Machine-learning estimates for known or invented materials (not first-principles results):

ML-r2SCAN+rVV10 run on Al0.76Ta0.14Hf0.1O1.69 glass (remark: a learned potential made the glass) finished: formation energy = -3.2 eV/atom
ML-r2SCAN+rVV10 run on Ag–Se glass (40 at.% Ag and 60 at.% Se) (remark: a learned potential made the glass) finished: formation energy = 0.0 eV/atom
ML-r2SCAN+rVV10 run on In0.29Ca0.25Te0.26Se0.2 glass (remark: a learned potential made the glass) finished: formation energy = -0.9 eV/atom
ML-r2SCAN+rVV10 run on amorphous Y63Zr37 oxide (remark: a learned potential made the glass) finished: formation energy = -3.8 eV/atom
ML-r2SCAN+rVV10 run on amorphous Ge39Sb38Te23 (remark: a learned potential made the glass) finished: formation energy = 0.1 eV/atom
ML-r2SCAN+rVV10 run on amorphous As75Se15S10 (remark: a learned potential made the glass) finished: formation energy = 0.1 eV/atom
ML-r2SCAN+rVV10 run on amorphous Ca55Ni45 oxide (remark: a learned potential made the glass) finished: formation energy = -2.3 eV/atom
ML-r2SCAN+rVV10 run on Nb0.06Si0.41As0.2Te0.33 glass (remark: a learned potential made the glass) finished: formation energy = 0.0 eV/atom
ML-r2SCAN+rVV10 run on Te0.61Ta0.39O2.195 glass (remark: a learned potential made the glass) finished: formation energy = -1.9 eV/atom
ML-r2SCAN+rVV10 run on silicon boron aluminum oxynitride glass (B/(Si+B+Al) = 0.17, Al/(Si+B+Al) = 0.08, N/(N+O) = 0.38) (remark: a learned potential made the glass) finished: formation energy = -2.1 eV/atom
ML-r2SCAN+rVV10 run on O0.92H0.08 glass (2.649 g/cc) (remark: a learned potential made the glass) finished: formation energy = -0.3 eV/atom
ML-r2SCAN+rVV10 run on silicon germanium oxynitride glass (Ge/(Si+Ge) = 0.16, N/(N+O) = 0.82) (remark: a learned potential made the glass) finished: formation energy = -1.2 eV/atom